Rough figures, taken from calculations and perturbed at random.

Density functional theory with approximate r2SCAN (Ansatz, on VASP's structure) puts the segregation energy from the bulk for Ga for Si in the film (site 8, with 7 Ti and 2 Si as neighbours) at a contact of amorphous Ti0.50Si0.50 on Si, sample 15 at about -0.64 eV.
Our approximate r²SCAN estimate of the binding energy (positive if they attract) (Ti_In(+1) + O_i(0) → Ti_In–O_i(+1)) for a complex of titanium on the indium site and an oxygen self-interstitial in bixbyite In<sub>2</sub>O<sub>3</sub> (Ia-3) is about 0.73 eV.
Checked the approximate HSE binding energy (positive if they attract) (between neutral defects) for a complex of carbon on the sulfur site and niobium on the molybdenum site in molybdenite (MoS<sub>2</sub>) (P6<sub>3</sub>/mmc) and got about -0.14 eV.
As for Ca on Hf's site next to Sc on Hf's site in monoclinic HfO2 (P21/c) (remark: the host may rearrange around Ca_Hf–Sc_Hf(-1); the host may rearrange around Ca_Hf(0)), the binding energy (positive if they attract) (Ca_Hf(0) + Sc_Hf(-1) → Ca_Hf–Sc_Hf(-1)) with approximate HSE comes out at about 0.5 eV.
At the approximate r2SCAN (Ansatz, on a learned potential's structure, mesh ang: 32) level, the segregation energy per defect for a Σ11(332) grain boundary in W with O in hole 3 is about -3.22 eV.
The partition energy (inside In0.5Ga0.5P less inside GaAs) obtained with approximate HSE for C in place of As or P at the interface of In0.5Ga0.5P on GaAs(001) (1.56×10¹⁴ per cm²) is about 0.43 eV.
Within the approximate r²SCAN approximation, the transition level above valence band (0/-1) for Hf on Al's site in wurtzite AlN (P63mc) takes the value about 4.7 eV.
The short answer is that the approximate r²SCAN energy relative to the main interface site (in place of Si, in the third atomic layer of Si) for Tl_Ge or Tl_Si at the Ge/Si(111) interface (1.95×10¹⁴/cm²) is about 0.29 eV.
For sulfur interstitial migration in orthorhombic Si<sub>2</sub>N<sub>2</sub>O (q = -2), the upper bound on the migration barrier (within the (1 0 0) plane) at the approximate r²SCAN level of theory is about 3.1 eV.
The predicted binding energy (positive if they attract) (between neutral defects) for a complex of arsenic at a substitutional site and oxygen at a substitutional site in diamond (C) (remark: As_C–O_C(0) has rearranged away from the named sites), using approximate HSE, is about 4.69 eV.
The approximate HSE number for the metastable transition level below conduction band (+5/+4) of N on O's site next to Zn on Sn's site in rutile SnO2 (P42/mnm) (remark: N_O–Zn_Sn(+5) may not be converged) is 1.78 eV.
For cobalt-vacancy-assisted migration of cobalt-site rhenium in fluorite-type CoSi<sub>2</sub>, the approximate r²SCAN top of the highest hop in which the guest moves is 2.04 eV.
